Learned estimates of DFT results for materials that may not exist

ML-r2SCAN+rVV10 run on Ag (001)–C40-type TaSi2 (10−11) interface (remark: this method failed a lab check) finished: reversible work per unit area to separate the interface into two free surfaces = 2.26 J/m²
ML-r2SCAN+rVV10 run on Zn (0001)–C (111) (diamond type) interface (remark: this method failed a lab check) finished: reversible work per unit area to separate the interface into two free surfaces = 0.62 J/m²
ML-r2SCAN+rVV10 run on Pt (111)–Fe2P-type Pd2Si (11−21) interface (remark: this method failed a lab check) finished: reversible work per unit area to separate the interface into two free surfaces = 3.74 J/m²
ML-r2SCAN+rVV10 run on Tl (0001)–Sr-terminated orthorhombic perovskite-type SrHfO3 (101) interface (remark: this method failed a lab check) finished: reversible work per unit area to separate the interface into two free surfaces = 0.60 J/m²
ML-r2SCAN+rVV10 run on V(110) on Sr-ended SrSnO3(010) (orthorhombic perovskite structure) (remark: this method failed a lab check) finished: reversible work per unit area to separate the interface into two free surfaces = 1.65 J/m²
ML-r2SCAN+rVV10 run on Zn(0001) on HfN(001) (rock salt structure) (remark: this method failed a lab check) finished: reversible work per unit area to separate the interface into two free surfaces = 1.84 J/m²
ML-r2SCAN+rVV10 run on Pd (111)–Al-terminated 211 MAX-type Ti2AlN (0001) interface (remark: this method failed a lab check) finished: reversible work per unit area to separate the interface into two free surfaces = 4.72 J/m²
ML-r2SCAN+rVV10 run on Mo (110)–zircon-type HfSiO4 (100) interface (remark: this method failed a lab check) finished: reversible work per unit area to separate the interface into two free surfaces = 1.38 J/m²
ML-r2SCAN+rVV10 run on Bi (0001)–antifluorite-type Li2O (111) interface (remark: this method failed a lab check) finished: reversible work per unit area to separate the interface into two free surfaces = 0.27 J/m²
ML-r2SCAN+rVV10 run on RuAl (110)–scheelite-type BaWO4 (001) interface (remark: this method failed a lab check) finished: reversible work per unit area to separate the interface into two free surfaces = 0.80 J/m²
ML-r2SCAN+rVV10 run on Ga (010)–HfO2 (100) (polar orthorhombic hafnia type) interface (remark: this method failed a lab check) finished: reversible work per unit area to separate the interface into two free surfaces = 0.88 J/m²
ML-r2SCAN+rVV10 run on Zn (0001)–TiSi2 (010) (C54 type) interface (remark: this method failed a lab check) finished: reversible work per unit area to separate the interface into two free surfaces = 1.84 J/m²
ML-r2SCAN+rVV10 run on Co(0001) on RuO2(110) (rutile structure) (remark: this method failed a lab check) finished: reversible work per unit area to separate the interface into two free surfaces = 2.59 J/m²
ML-r2SCAN+rVV10 run on Au (111)–B-type pentoxide-type Nb2O5 (100) interface (remark: this method failed a lab check) finished: reversible work per unit area to separate the interface into two free surfaces = 0.57 J/m²
ML-r2SCAN+rVV10 run on Cr (110)–fluorite-type BaF2 (110) interface (remark: this method failed a lab check) finished: reversible work per unit area to separate the interface into two free surfaces = 0.60 J/m²
ML-r2SCAN+rVV10 run on TiAl (101)–calcium hexaboride-type LaB6 (111) interface (remark: this method failed a lab check) finished: reversible work per unit area to separate the interface into two free surfaces = 2.48 J/m²